Surrogate-model predictions

According to estimated r2SCAN+rVV10, CsAuCl₃ (112) with a VTc (110) overlayer (remark: this method failed a lab check: work of separation) has an interface separation energy of 2.41 J m-2.
According to estimated r2SCAN+rVV10, K₂PdCl₄ (001) with a cubic TaN (100) overlayer (remark: this method failed a lab check: work of separation) has an interface separation energy of 1.11 J m-2.
At the estimated r2SCAN+rVV10 level, P6/mmm MgB2(10-10) on Pm-3m LaCd(111) shows an interface separation energy of 2.99 J m-2.
At the estimated r2SCAN+rVV10 level, SiO₂ (001) (I4̄2d) with a Co₂MnGe (111) overlayer (remark: this method failed a lab check: work of separation) shows an interface separation energy of 2.15 J m-2.
At the estimated r2SCAN+rVV10 level, C2/c Cu6Sn5(100) on Cmcm CaPtO3(010) (remark: this method failed a lab check: work of separation) shows an interface separation energy of 2.88 J m-2.
At the estimated r2SCAN+rVV10 level, cubic ZnS (111)B with a GaP (111)B overlayer shows an interface separation energy of 1.26 J m-2.
According to estimated r2SCAN+rVV10, the LaAlO₃ (112̄0) (rhombohedral perovskite structure)/Zr (0001) interface (remark: this method failed a lab check: a work of adhesion's change between two substrates) has a work of interfacial separation per unit area of 2.29 J m-2.
According to estimated r2SCAN+rVV10, P63/mmc Ti2InN(0001) on C2/m CuAl(10-1) has an interface separation energy of 3.78 J m-2.
At the estimated r2SCAN+rVV10 level, Si₂N₂O (110) with a Nb₃Au (110) overlayer (remark: this method failed a lab check: work of separation) shows an interface separation energy of 2.97 J m-2.
At the estimated r2SCAN+rVV10 level, BaNiO₃ (101̄0) with a NbIr₃ (111) overlayer (remark: this method failed a lab check: work of separation) shows an interface separation energy of 1.75 J m-2.
At the estimated r2SCAN+rVV10 level, P63/mmc AuSn(10-10) on Pm-3m Cu3Au(100) shows an interface separation energy of 2.18 J m-2.
According to estimated r2SCAN+rVV10, I4/mcm Hf2Si(211) on P-3m1 Nd2O2Se(0001) (remark: this method failed a lab check: work of separation) has an interface separation energy of 1.8 J m-2.
According to estimated r2SCAN+rVV10, cubic TaN (100) with a Mo (110) overlayer has an interface separation energy of 4.01 J m-2.
According to estimated r2SCAN+rVV10, I41md TaP(103) on Im-3m W(111) has an interface separation energy of 3.58 J m-2.
According to estimated r2SCAN+rVV10, SrGeTeO₆ (112̄0) with a Ta₂N (0001) overlayer (remark: this method failed a lab check: work of separation) has an interface separation energy of 5.19 J m-2.
According to estimated r2SCAN+rVV10, Pd₂B (010) with a W₅Si₃ (100) overlayer has an interface separation energy of 3.48 J m-2.
At the estimated r2SCAN+rVV10 level, Sn₂S₃ (001) with a Zr₉S₂ (101) overlayer (remark: this method failed a lab check: work of separation) shows an interface separation energy of 3.66 J m-2.
At the estimated r2SCAN+rVV10 level, SiC₂N₄ (110) with a Na₂O (110) overlayer shows an interface separation energy of 0.69 J m-2.
According to estimated r2SCAN+rVV10, CaCN₂ (011̄2) with a Ta₆S (101̄) overlayer (remark: this method failed a lab check: work of separation) has an interface separation energy of 1.07 J m-2.
At the estimated r2SCAN+rVV10 level, TiGa₃ (112) with a Re (101̄0) overlayer shows an interface separation energy of 3.9 J m-2.
At the estimated r2SCAN+rVV10 level, Y₃TaO₇ (100) with a cubic CuI (110) overlayer shows an interface separation energy of 0.79 J m-2.
According to estimated r2SCAN+rVV10, KCuO₂ (010) with a TiN (100) overlayer (remark: this method failed a lab check: work of separation) has an interface separation energy of 0.26 J m-2.
At the estimated r2SCAN+rVV10 level, CdTe (100) with a Mg (0001) overlayer (remark: this method failed a lab check: work of separation) shows an interface separation energy of 0.56 J m-2.
According to estimated r2SCAN+rVV10, Pmc21 ScAlN2(010) [wurtzite (10-10)] on P63/mmc BaAgSb(0001) has an interface separation energy of 0.81 J m-2.